A fitted model's guesses for possibly hypothetical materials.

## CaO2 in P-3m1, No. 164
ML-hybrid DFT (HSE06) results
clamped-ion dielectric permittivity ε(∞): 2.84

## BAs(001) with a Zr2Rh overlayer
ML-DFT (r2SCAN) results
specific interfacial energy: -0.06 J/m^2

## Y2Si3P3Cl9 in Pba2, (100) surface
ML-DFT (r2SCAN) results
ionization energy: 6.47 eV

## Ga0.375In0.625As–InAs heterointerface on GaSb(001)
ML-HSE06+SOC results
remark: this method failed a lab check
valence band offset (first layer relative to the second layer): 0.13 eV

## SeO2 in C2/c, No. 15, neutral Se vacancy defect (VSe), μ_Se at the Se-rich limit
ML-r²SCAN+rVV10 results
energy of formation: 3.98 eV

## CaTi2SnO6 in R3
ML-DFT (r2SCAN) results
modulus of rigidity: 40.6 GPa

## LaW9O28 in P6mm, No. 183
ML-r²SCAN+U results
bulk modulus K: 139 GPa

## c-BN(110) with a NbPt2 overlayer
ML-DFT (r2SCAN) results
specific interfacial energy: 3.95 J/m^2